Machine-learning estimates, not calculations

| Crystal | Space group | Case | Theory | Remark | Result |
|---|---|---|---|---|---|
| GaSb | - | Si on interstitial sites, q = 0, zinc-blende | ML-HSE06 | - | activation energy for migration 0.55 eV |
| Si2N2O | Cmc21 | C in place of one O atom paired with a Mn_i interstitial | estimated HSE06 | - | binding energy (positive if they attract) (Fermi level at the conduction band's bottom) -0.23 eV |
| beta-Ga2O3 | - | nearest-neighbour configuration of substitutional Hf on the Ga site and one Si atom in place of a host Ga atom | estimated HSE06 | - | binding energy evaluated at the conduction band's bottom -0.28 eV |
| quartz (SiO2) | P3221 | Ag at a Si site paired with a Sn_Si substitution | ML-HSE06 | - | binding energy (positive if they attract) (between neutral defects) 0.48 eV |
| Ru | P63/mmc | Al migration by the vacancy mechanism, hcp, on Ru's site, paired with a vacancy of Ru | surrogate r2SCAN | - | migration energy 2.12 eV |
| theta-Al2O3 | - | Sc_Al substitution next to an extra, interstitial Na atom | estimated HSE06 | - | binding energy for Sc_Al(0) + Na_i(+1) → Sc_Al–Na_i(+1) 0.11 eV |
| 4H-SiC | - | Te on the C site beside Mn on the Si site | estimated HSE06 | - | binding energy at E_F = mid-gap 1.84 eV |
| Hf0.5Zr0.5O2 in hafnia's polar orthorhombic form, with Hf and Zr in alternate (001) planes | - | P on Hf's site next to interstitial H | ML-HSE06 | shallow levels aren't counted | location of ε(0/-1) above the valence band edge 4.94 eV |
| rock-salt MgO | - | Sn_Mg–V_Mg complex with charge -2 | ML-r2SCAN | - | hopping barrier for long-range diffusion 2.46 eV |
| BAs | F-43m | Mo migration by the interstitial mechanism, zinc-blende, charge +1 | surrogate r2SCAN | - | migration energy 2.52 eV |
| cubic BN | - | single Fe interstitial in the first coordination shell of Sc substituting for B | surrogate HSE06 | - | binding energy of the neutral pair 0.75 eV |
| fluorite CaF2 | - | nearest-neighbor pair of Mo on the Ca site and B on the Ca site | ML-estimated HSE06 | - | neutral binding energy 1.45 eV |
| zinc-blende SiGe | F-43m | nearest-neighbor pair of P substituting for Ge and C substituting for Ge, an ordered alloy | surrogate HSE06 | - | stabilization energy of the pair in C_Ge(0) + P_Ge(+1) + e⁻ → C_Ge–P_Ge(0) -0.05 eV |
| anatase (TiO2) | - | nearest-neighbor pair of In in place of one Ti atom and Fe on the Ti site | surrogate HSE06 | - | binding energy (positive if they attract) (Fermi level at the conduction band's bottom) -0.16 eV |
| diamond (C) | - | beryllium atom occupying a carbon site next to a fluorine interstitial | estimated HSE06 | - | energy gain upon Be_C(0) + F_i(-1) → Be_C–F_i(-1) 2.65 eV |
| tetragonal SrTiO3 | - | nearest-neighbor pair of an extra, interstitial Cr atom and Ge replacing a Sr atom | surrogate HSE06 | shallow levels aren't counted | +6/+5 level relative to the VBM 0.33 eV |
| monoclinic HfO2 | - | Sc on Hf's site next to interstitial K | estimated HSE06 | shallow levels aren't counted | E(+1/0) − E_VBM 0.36 eV |
| wurtzite GaN | P63mc | Y on the Ga sublattice adjacent to Sn on the Ga sublattice | ML-estimated HSE06 | - | binding energy associated with Sn_Ga(+1) + Y_Ga(0) → Sn_Ga–Y_Ga(+1) -0.03 eV |
| monoclinic ZrO2 | - | Ba_Zr-Cl_O complex | surrogate HSE06 | - | fixed-charge binding energy for Ba_Zr(+1) + Cl_O(+3) → Ba_Zr–Cl_O(+4) 0.77 eV |
| crystalline InGaZnO4, with Ga and Zn ordered in rows | - | complex of Ag on the Ga sublattice and Sn substituting for Ga at nearest-neighbour separation | estimated HSE06 | - | binding energy of the neutral pair 2.59 eV |
| rhombohedral LaAlO3 | - | Fe on La's site next to Sn on Al's site | surrogate HSE06 | - | binding energy (positive if they attract) (Fe_La(-2) + Sn_Al(+1) → Fe_La–Sn_Al(-1)) 0.6 eV |
| hafnon (HfSiO4) | - | In on Si's site next to Lu on Hf's site | ML-estimated HSE06 | - | binding energy for all-neutral constituents 0.61 eV |
| zinc-blende GaAs | - | nearest-neighbor pair of a F atom at an interstitial site and Ga replacing an As atom | ML-predicted HSE06 | - | binding energy for Ga_As(-2) + F_i(-1) → Ga_As–F_i(-3) -0.44 eV |
| hexagonal lanthanum oxide | - | vanadium hopping between interstitial positions, q=0 | estimated r2SCAN meta-GGA | - | migration barrier 1.35 eV |